These calculated values have been blurred a little, so none is exact.

Our approximate r2SCAN estimate of the metastable transition level ε(0/-1) measured from the VBM for Ca on Zr's site next to Nb on Zr's site in monoclinic ZrO2 (P21/c) is about 0.1 eV.
The value we adopt for the approximate r2SCAN metastable transition level ε(-2/-3) measured from the VBM of a complex of O-site N and the Al vacancy in alpha-Al2O3 (R-3c) (remark: N_O–v_Al can rearrange into a lower defect) is about 2.35 eV.
Question: For Si on Al's site next to Zr on Al's site in alpha-Al2O3 (R-3c), what is the metastable transition level ε(+2/+1) measured from the VBM in approximate HSE06? Answer: about 5.81 eV.
Note on Cl on O's site next to Ge on Zr's site in monoclinic ZrO2 (P21/c): metastable transition level ε(+3/+2) measured from the VBM with approximate r2SCAN is about -0.8 eV.
The entry for Y on La's site next to interstitial O in hexagonal La2O3 (P-3m1) records the approximate HSE06 metastable transition level ε(0/-1) measured from the VBM as 3.08 eV.
When interstitial H in 4H-SiC is treated with approximate HSE06, the metastable transition level ε(0/-1) measured from the VBM is about 1.39 eV.
What does approximate r2SCAN give for the metastable transition level ε(-2/-3) measured from the VBM of a complex of Ti-site Mg and O-site N in anatase TiO2 (I41/amd)? about 1.56 eV.
The approximate HSE06 result for the metastable transition level ε(+1/0) measured from the VBM of As on C's site next to P on C's site in C (Fd-3m) (remark: As_C–P_C(0) has rearranged away from the named sites; the host may rearrange around As_C–P_C(0)) is 2.17 eV.
